Estimated by a model fitted to DFT

Compound & Theory & Remark & Work of separation [J/m^2] \\
\hline
BaNb4O6 (001) (P4/mmm)/RbCl (100) (Fm-3m) stack & estimated r2SCAN+rVV10 & this method failed a lab check: work of separation & 0.44 \\
MoTe2 (001) (P21/m)/TaGe2 (10-10) (P6222) stack & estimated r2SCAN+rVV10 & - & 1.08 \\
I4/mmm Y2BiO2(101) on Fd-3m ZrMo2(110) & estimated r2SCAN+rVV10 & - & 2.35 \\
HfTe3 (001) (P21/m)/Sn2S3 (001) (Pnma) stack & estimated r2SCAN+rVV10 & this method failed a lab check: work of separation & 0.28 \\
ThSe (100) (Fm-3m)/NiSi (111) (Pnma) stack & estimated r2SCAN+rVV10 & - & 2.4 \\
Ta2C (01-11) (P-3m1)/TiSi2 (010) (Fddd) stack & estimated r2SCAN+rVV10 & - & 3.28 \\
VTc (110) (Pm-3m)/YNiBi (110) (F-43m) stack & estimated r2SCAN+rVV10 & this method failed a lab check: work of separation & 2.94 \\
AgInS2 (101) (I-42d)/InGaO3 (0001) (P63/mmc) stack & estimated r2SCAN+rVV10 & - & 0.88 \\
NbRu (101) (P4/mmm)/NbO (100) (Pm-3m) stack & estimated r2SCAN+rVV10 & - & 4.62 \\
Cr3C (011) (Pnma)/Sc2C (01-11) (P-3m1) stack & estimated r2SCAN+rVV10 & - & 3.78 \\
Cr3C2 (001) (Pnma)/LiF (100) (Fm-3m) stack & estimated r2SCAN+rVV10 & this method failed a lab check: work of separation & 0.87 \\
Ru2B3 (10-12) (P63/mmc)/PbZrO3 (011) (Pbam) stack & estimated r2SCAN+rVV10 & this method failed a lab check: work of separation & 1.79 \\
LaTe (100) (Fm-3m)/ScAuSn (100) (F-43m) stack & estimated r2SCAN+rVV10 & this method failed a lab check: work of separation & 1.58 \\
P42/mnm Ti2N(110) on I41/a ZrGeO4(112) & estimated r2SCAN+rVV10 & this method failed a lab check: work of separation & 3.63 \\
Ir2Si (001) (Pnma)/MgSe (100) (Fm-3m) stack & estimated r2SCAN+rVV10 & this method failed a lab check: work of separation & 1.17 \\
LaRh (111) (Cmcm)/Hf (10-10) (P63/mmc) stack & estimated r2SCAN+rVV10 & - & 3.18 \\
MgB2 (10-11) (P6/mmm)/NiGe (101) (Pnma) stack & estimated r2SCAN+rVV10 & - & 2.6 \\
Tc (0001) (P63/mmc)/NbN (100) (Fm-3m) stack & estimated r2SCAN+rVV10 & - & 3.33 \\
LiCl (001) with a TiAl (101) overlayer & estimated r2SCAN+rVV10 & this method failed a lab check: a work of adhesion's change between two substrates & 0.37 \\
Mo(110) on BeAl2O4(101) (olivine structure) & estimated r2SCAN+rVV10 & this method failed a lab check: a work of adhesion's change between two substrates & 2.04 \\
LaMg (110) (Pm-3m)/MgAl2C2 (10-11) (P-3m1) stack & estimated r2SCAN+rVV10 & this method failed a lab check: work of separation & 1.63 \\
Cu (111) (Fm-3m)/LaSe (100) (Fm-3m) stack & estimated r2SCAN+rVV10 & - & 1.69 \\
P-62m Yb3Si5(10-11) on Fm-3m SrCl2(110) & estimated r2SCAN+rVV10 & this method failed a lab check: work of separation & 0.75 \\
ZrPtGe (100) (Pnma)/TbMg (111) (Pm-3m) stack & estimated r2SCAN+rVV10 & - & 2.8 \\
Zr2Ni (110) (I4/mcm)/Mg (10-10) (P63/mmc) stack & estimated r2SCAN+rVV10 & - & 2.31 \\
Fm-3m Cs2ZrCl6(100) on Pnma P2O5(100) & estimated r2SCAN+rVV10 & - & 0.17 \\
I4/mmm TiGa3(001) on R-3m RbLaO2(10-14) & estimated r2SCAN+rVV10 & this method failed a lab check: work of separation & 1.26 \\
Sr (0001) (P63/mmc)/Ni (100) (Fm-3m) stack & estimated r2SCAN+rVV10 & - & 2.5 \\
Ba3SnO (110) (Pm-3m)/ZnSe (110) (F-43m) stack & estimated r2SCAN+rVV10 & this method failed a lab check: work of separation & 1 \\
R-3 Ba2BiSbO6(11-20) on F-43m SiC(110) & estimated r2SCAN+rVV10 & - & 2.09 \\
TaN (100) (Fm-3m)/CaPtO3 (011) (Cmcm) stack & estimated r2SCAN+rVV10 & this method failed a lab check: work of separation & 3.46 \\
YMg (110) (Pm-3m)/TiIr3 (111) (Pm-3m) stack & estimated r2SCAN+rVV10 & - & 3.73 \\